Surrogate-model predictions

Calculations on B hopping between interstitial positions in rock-salt ZrN (space group Fm-3m, cubic) with ML-DFT (r2SCAN) yield a migration barrier of 1.72 eV.
With ML-predicted DFT (r2SCAN), we obtain for N migration by the vacancy mechanism in ZrO2 (space group P42/nmc) (tetragonal, on O's site, paired with a vacancy of O, charge -1) a migration barrier of 2.38 eV.
Calculations on Fe hopping between interstitial positions in bixbyite Sc2O3 (space group Ia-3, cubic) (neutral charge state) with ML-estimated DFT (r2SCAN) yield a migration barrier of 0.91 eV.
With surrogate hybrid DFT (HSE06), we obtain for Cd migration by the vacancy mechanism in SiC (space group F-43m) (3C, on C's site, paired with a vacancy of C, charge -4) a migration barrier of 4.92 eV.
Calculations on Ag hopping between interstitial positions in GaAs (2+ charge state) with surrogate DFT (r2SCAN) yield a migration barrier of 0.46 eV.
Calculations on C hopping between interstitial positions in bixbyite In2O3 (space group Ia-3, cubic) (neutral charge state) with ML-predicted hybrid DFT (HSE06) yield a migration barrier of 2 eV.
With ML-estimated hybrid DFT (HSE06), we obtain for Br migration by the vacancy mechanism in Ga2O3 (space group C2/m) (β-phase, on O's site, paired with a vacancy of O, charge +1) a migration barrier of 3.73 eV.
Calculations on Nb migration by the interstitial mechanism in ZnS (space group F-43m) (zinc-blende, charge +3) with estimated DFT (r2SCAN) yield a migration barrier of 1.29 eV.
Calculations on P migration by the interstitial mechanism in MoS2 (space group P63/mmc) (bulk 2H, charge -1) with ML-predicted DFT (r2SCAN) yield a migration barrier of 0.97 eV.
With surrogate hybrid DFT (HSE06), we obtain for V_Zn-mediated Y_Zn diffusion in ZnSe (1- charge state) a migration barrier of 1.68 eV.
Calculations on Ni hopping between interstitial positions in ZnO (3+ charge state) with ML-predicted DFT (r2SCAN) yield a migration barrier of 0.88 eV.
Calculations on Ta hopping between interstitial positions in orthorhombic YF3 (space group Pnma, orthorhombic) (2+ charge state) with surrogate DFT (r2SCAN) yield a migration barrier of 1.64 eV.
Calculations on W hopping between interstitial positions in cuprite Cu2O (space group Pn-3m, cubic) (4+ charge state) with ML-hybrid DFT (HSE06) yield a migration barrier of 1.32 eV.
Calculations on P hopping between interstitial positions in GaSb (1- charge state) with ML-estimated DFT (r2SCAN) yield a migration barrier of 0.67 eV.
With surrogate DFT (r2SCAN), we obtain for V_N-mediated C_N diffusion in β-Si3N4 (space group P63/m, hexagonal) (neutral charge state) a migration barrier of 5.04 eV.
With surrogate DFT (r2SCAN), we obtain for S hopping between interstitial positions in CdTe (2- charge state) a migration barrier of 1.07 eV.
With ML-hybrid DFT (HSE06), we obtain for Ag hopping between interstitial positions in zinc-blende BAs (space group F-43m, cubic) (neutral charge state) a migration barrier of 1.08 eV.
With ML-estimated hybrid DFT (HSE06), we obtain for vanadium migration by the interstitial mechanism in LaAlO3 (space group R-3c) (rhombohedral, charge +3) a migration barrier of 2.09 eV.
With ML-DFT (r2SCAN), we obtain for V_O-mediated P_O diffusion in monoclinic HfO2 (space group P21/c, monoclinic) (1- charge state) a migration barrier of 3.1 eV.
Calculations on Bi hopping between interstitial positions in fluorite-type CaF2 (space group Fm-3m, cubic) (1+ charge state) with surrogate hybrid DFT (HSE06) yield a migration barrier of 1.17 eV.
With estimated DFT (r2SCAN), we obtain for Zr hopping between interstitial positions in Si (1+ charge state) a migration barrier of 2.36 eV.
Calculations on Sr hopping between interstitial positions in α-quartz SiO2 (space group P3221, trigonal) (2+ charge state) with ML-DFT (r2SCAN) yield a migration barrier of 0.38 eV.
Calculations on Ta migration by the interstitial mechanism in Al2O3 (space group C2/m) (θ-phase, charge +2) with estimated hybrid DFT (HSE06) yield a migration barrier of 1.52 eV.
With surrogate DFT (r2SCAN), we obtain for B hopping between interstitial positions in rutile GeO2 (space group P42/mnm, tetragonal) (3+ charge state) a migration barrier of 0.97 eV.
With surrogate DFT (r2SCAN), we obtain for F migration by the vacancy mechanism in AlAs (space group F-43m) (zinc-blende, on As's site, paired with a vacancy of As, charge -1) a migration barrier of 2.91 eV.
With surrogate DFT (r2SCAN), we obtain for Sn hopping between interstitial positions in ZnTe (2+ charge state) a migration barrier of 1.03 eV.
Calculations on Nb hopping between interstitial positions in zircon-type HfSiO4 (space group I41/amd, tetragonal) (1+ charge state) with ML-predicted hybrid DFT (HSE06) yield a migration barrier of 0.71 eV.
Calculations on V_Be-mediated Zr_Be diffusion in wurtzite BeO (space group P63mc, hexagonal) (2- charge state) with surrogate DFT (r2SCAN) yield a migration barrier of 2.53 eV.
With estimated hybrid DFT (HSE06), we obtain for Re hopping between interstitial positions in anatase TiO2 (space group I41/amd, tetragonal) (5+ charge state) a migration barrier of 2.28 eV.
Calculations on S hopping between interstitial positions in rutile SnO2 (space group P42/mnm, tetragonal) (neutral charge state) with ML-estimated DFT (r2SCAN) yield a migration barrier of 0.74 eV.
With ML-estimated DFT (r2SCAN), we obtain for Re migration by the interstitial mechanism in BN (space group P63/mmc) (hexagonal, charge -1) a migration barrier of 0.63 eV.
With surrogate DFT (r2SCAN), we obtain for I hopping between interstitial positions in ordered zinc-blende In0.5Ga0.5As (space group P-4m2, tetragonal) (1- charge state) a migration barrier of 0.73 eV.